# A fitted model's guesses for materials that may not exist (not calculations)

We ran ML-DFT-r2SCAN on BaZrPd4 (space group F-43m, cubic) and found that its elastic constant (C11) is 153 GPa.
We ran ML-DFT-r2SCAN on Ca4AlGaCu6Ag4 (space group Pnma) and found that its elastic constant (C11) is 95 GPa.
When AlGa6Fe6Cu4Ir2 (space group P4mm) is calculated with ML-DFT-r2SCAN, the elastic constant (C11) is 231 GPa.
We ran ML-DFT-r2SCAN on La3Pd3Sb4 (space group I-43d, cubic) and found that its elastic constant (C11) is 121 GPa.
When Ba2U3O11 (space group Cm, monoclinic) is calculated with ML-DFT-r2SCAN, the elastic constant (C11) is 141 GPa.
We ran ML-DFT-r2SCAN on CaZn3Cu4SiRh3 (space group P4mm, tetragonal) and found that its elastic constant (C11) is 212 GPa.
We ran ML-DFT-r2SCAN on Sc3Ni10PtAu (space group R3m, rhombohedral) and found that its elastic constant (C11) is 288 GPa.
We ran ML-DFT-r2SCAN on Zr2MoC2 (space group C2/c) and found that its elastic constant (C11) is 350 GPa.
We ran ML-DFT-r2SCAN on Y5Mn2Si2Ir2Rh2 (space group Amm2, orthorhombic) and found that its elastic constant (C11) is 176 GPa.
When Ir3CuZn4 (space group R-3m, rhombohedral) is calculated with ML-DFT-r2SCAN, the elastic constant (C11) is 340 GPa.
We ran ML-r2SCAN+rVV10 on ZnSn2As2 (space group R-3m, rhombohedral) and found that its elastic constant (C11) is 107 GPa.
We ran ML-r2SCAN+U on BaNi(GeO3)2 (space group R-3, rhombohedral) and found that its elastic constant (C11) is 265 GPa.
When BaSrCu2O4 (space group Amm2) is calculated with ML-DFT-r2SCAN, the elastic constant (C11) is 184 GPa.
We ran ML-r2SCAN+U on KAg2VF8 (space group P2/m, monoclinic) and found that its elastic constant (C11) is 44 GPa.
We ran ML-r2SCAN+rVV10 on Ca2OSe (space group P4/nmm, tetragonal) and found that its elastic constant (C11) is 103 GPa.
When Rb2Cu3InF12 (space group C2/m) is calculated with ML-DFT-r2SCAN, the elastic constant (C11) is 92 GPa.
We ran ML-DFT-r2SCAN on VCo2Bi2Te6 (space group C2/m, monoclinic) and found that its elastic constant (C11) is 80 GPa.
We ran ML-r2SCAN+rVV10 on CrHgCl3 (space group Pm-3m, cubic) and found that its elastic constant (C11) is 82 GPa.
When ZrCu3 (space group P6_3/mmc, hexagonal) is calculated with ML-DFT-r2SCAN, the elastic constant (C11) is 213 GPa.
We ran ML-DFT-r2SCAN on Hf7Zn9Pd2Pt6 (space group P4/mmm, tetragonal) and found that its elastic constant (C11) is 213 GPa.
We ran ML-r2SCAN+rVV10 on Na3GdSc3OsI9 (space group P-1, triclinic) and found that its elastic constant (C11) is 39 GPa.
When AcFeZr2N4 (space group Cmcm, orthorhombic) is calculated with ML-DFT-r2SCAN, the elastic constant (C11) is 347 GPa.
We ran ML-DFT-r2SCAN on GeRuRhV (space group Pmmm, orthorhombic) and found that its elastic constant (C11) is 353 GPa.
When CdAlGeAs3 (space group P-4, tetragonal) is calculated with ML-r2SCAN+rVV10, the elastic constant (C11) is 107 GPa.